Estimates from a network trained on simulations:

With ML-r2SCAN, we obtain for Sr2RuPt3Si4 (space group P63/mmc) an elastic constant C33 of 178 GPa.

With ML-r2SCAN+rVV10 and r2SCAN, we obtain for AgZnAl2Se4 (space group I-42m) an elastic constant C33 of 74 GPa.

With ML-r2SCAN, we obtain for SrGe(BO3)2 (space group R-3) an elastic constant C33 of 147 GPa.

With ML-r2SCAN, we obtain for ScAl2CrS6 (space group C2/c) an elastic constant C33 of 151 GPa.

Calculations on V5Cr4Mn (space group P4/mmm) with ML-r2SCAN yield an elastic constant C33 of 264 GPa.

With ML-r2SCAN, we obtain for Cs5ReO6 (space group C2/m) an elastic constant C33 of 70 GPa.

With ML-r2SCAN, we obtain for Ca16In2Ru2PtRh (space group P3m1) an elastic constant C33 of 46 GPa.

Calculations on YPdCuSi2 (space group I-4m2) with ML-r2SCAN yield an elastic constant C33 of 230 GPa.

Calculations on W2Mn5 (space group R-3m) with ML-r2SCAN yield an elastic constant C33 of 304 GPa.

With ML-r2SCAN, we obtain for Dy2IrCuC (space group P4/mmm) an elastic constant C33 of 368 GPa.

Calculations on Ca3Mg2 (space group P4/mmm) with ML-r2SCAN yield an elastic constant C33 of 31 GPa.

With ML-r2SCAN+rVV10, we obtain for Sr7AgSb2O2 (space group I4/mmm) an elastic constant C33 of 82 GPa.

With ML-r2SCAN, we obtain for CrNi2Ir2 (space group Immm) an elastic constant C33 of 420 GPa.

With ML-r2SCAN, we obtain for BaRhIrZn2 (space group I-4m2) an elastic constant C33 of 96 GPa.

With ML-r2SCAN, we obtain for Ca2Ni4LaSb3 (space group P-4m2) an elastic constant C33 of 127 GPa.

Calculations on Sr6Sm3Ga4P23 (space group I212121) with ML-r2SCAN yield an elastic constant C33 of 112 GPa.

Calculations on La3Ni2Zn2Si4 (space group Immm) with ML-r2SCAN yield an elastic constant C33 of 173 GPa.

Calculations on Cr2Co2As8Se7 (space group R-3m) with ML-r2SCAN+rVV10 yield an elastic constant C33 of 83 GPa.

Calculations on Li3Pd (space group P63/mmc) with ML-r2SCAN yield an elastic constant C33 of 81 GPa.

With ML-r2SCAN, we obtain for Ba2Zr4In3 (space group C2/m) an elastic constant C33 of 79 GPa.

Calculations on Ag3Fe4Mo6O24 (space group Pmma) with ML-r2SCAN yield an elastic constant C33 of 94 GPa.

Calculations on iridium(IV) selenide (IrSe2) (space group P21/m) with ML-r2SCAN yield an elastic constant C33 of 182 GPa.

With ML-r2SCAN, we obtain for Sc2IrPtIn4 (space group Amm2) an elastic constant C33 of 155 GPa.

With ML-r2SCAN, we obtain for Hf5Th5Ta4Nb2 (space group P-4) an elastic constant C33 of 151 GPa.

With ML-r2SCAN, we obtain for La2MgRh4Ge3 (space group P2/m) an elastic constant C33 of 163 GPa.

Calculations on Sr6Te5 (space group C2/m) with ML-r2SCAN+rVV10 yield an elastic constant C33 of 53 GPa.

Calculations on Al2SiSeS4 (space group Imm2) with ML-r2SCAN+rVV10 yield an elastic constant C33 of 60 GPa.

With ML-r2SCAN, we obtain for Rh2Ge3O3 (space group R-3) an elastic constant C33 of 222 GPa.

Calculations on Y4Sc4SbAsS4 (space group Cmc21) with ML-r2SCAN yield an elastic constant C33 of 159 GPa.

Calculations on Mg5O2F8 (space group P21) with ML-r2SCAN+U yield an elastic constant C33 of 188 GPa.

Calculations on Ba4P21I (space group Cmcm) with ML-r2SCAN+rVV10 yield an elastic constant C33 of 56 GPa.

Calculations on BaSr16Sn3Se20 (space group R-3) with ML-r2SCAN+rVV10 yield an elastic constant C33 of 77 GPa.